Machine-learning estimates for possibly hypothetical materials:

We ran ML-r2SCAN meta-GGA on the (10-11) surface of Ti13Nb3Hg6N15 (R32) and found that its work function φ is 3.8 eV.